Machine-learning estimates, not calculations

compound	theory	remark	work of separation [J/m²]
fcc Al(100)/rhombohedral KBrO3(11-20) interface	ML-r2SCAN+rVV10	this method failed a lab check: work of separation	3.69
cubic YPt3(110)/orthorhombic BiInO3(100) interface	ML-r2SCAN+rVV10	this method failed a lab check: work of separation	2.3
ferroelectric orthorhombic ZrO2(100)/orthorhombic AlGaN2(010) [wurtzite (10-10)] interface	ML-r2SCAN+rVV10	-	1.69
hexagonal Ru(10-10)/oP10-CrB4(100) interface	ML-r2SCAN+rVV10	-	5.52
cubic La(110)/pyrochlore Ca2Ta2O7(110) interface	ML-r2SCAN+rVV10	this method failed a lab check: work of separation	1.77
P4/mmm CuAu(001) on I4/mcm Ta2Si(112)	ML-r2SCAN+rVV10	-	4.05
hexagonal LaGa2(0001)/rhombohedral SbI3(0001) interface	ML-r2SCAN+rVV10	this method failed a lab check: work of separation	2.23
cubic LiBr(100)/cubic Cu3TaSe4(110) interface	ML-r2SCAN+rVV10	-	0.4
fcc Ag(100)/tetragonal XeF2(101) interface	ML-r2SCAN+rVV10	this method failed a lab check: work of separation	1.89
tetragonal Hf5Te4(110)/cubic InSb(110) interface	ML-r2SCAN+rVV10	this method failed a lab check: work of separation	0.57
cubic YbHg(110)/cubic PdCu3(111) interface	ML-r2SCAN+rVV10	-	2.71
Im-3m Cs(110) on P-3m1 SrMg2As2(0001)	ML-r2SCAN+rVV10	this method failed a lab check: work of separation	0.28
Cu(001) on CoO-terminated PtCoO2(01−11)	ML-r2SCAN+rVV10	this method has passed no lab check, and failed one on pairs that react	2.31
orthorhombic PdGe(011)/TiO2(100) (P4_2/mnm) interface	ML-r2SCAN+rVV10	this method failed a lab check: work of separation	0.63
tetragonal PaAs2(001)/hexagonal PdTe(10-10) interface	ML-r2SCAN+rVV10	-	0.67
orthorhombic PdGe(111)/cubic Co2MnSi(111) interface	ML-r2SCAN+rVV10	-	3.73
Ag(001) on LaPO4(001)	ML-r2SCAN+rVV10	this method failed a lab check: a work of adhesion's change between two substrates	0.64
tetragonal HfSiS(001)/rutile IrO2(110) interface	ML-r2SCAN+rVV10	-	1
orthorhombic Y3Ge5(001)/tetragonal AgLaOS(102) interface	ML-r2SCAN+rVV10	this method failed a lab check: work of separation	1.28
Fm-3m ScSb(100) on Pm-3m SrTl(110)	ML-r2SCAN+rVV10	-	1.12
bcc Ra(100)/C15 YRh2(110) interface	ML-r2SCAN+rVV10	-	1.81
Cmc21 Si2N2O(110) on P63mc AlN(0001)A	ML-r2SCAN+rVV10	-	2.47
antifluorite Ir2P(110)/β-Mo2N(001) interface	ML-r2SCAN+rVV10	-	3.42
hexagonal WC(10-11)/monoclinic ZnSiO3(100) interface	ML-r2SCAN+rVV10	this method failed a lab check: work of separation	2.13
tetragonal Ti5Te4(110)/hexagonal Cr2AlC(0001) interface	ML-r2SCAN+rVV10	-	2.52
cubic BaNbO3(110)/trigonal CaZn2P2(0001) interface	ML-r2SCAN+rVV10	this method failed a lab check: work of separation	0.74
Fm-3m LaSe(100) on P63/mmc Mg(10-11)	ML-r2SCAN+rVV10	-	0.87
hcp Er(10-10)/tetragonal HfH2(101) interface	ML-r2SCAN+rVV10	-	2.44
hexagonal Cd(0001)/β-FeSi2(110) interface	ML-r2SCAN+rVV10	this method failed a lab check: work of separation	1.49
R-3c AlF3(01-12) on Pnma GeSe(001)	ML-r2SCAN+rVV10	-	0.16
orthorhombic CuTe(001)/rhombohedral SrCN2(11-20) interface	ML-r2SCAN+rVV10	this method failed a lab check: work of separation	0.33
cubic AcH2(111)/cubic PbSe(100) interface	ML-r2SCAN+rVV10	this method failed a lab check: work of separation	1.15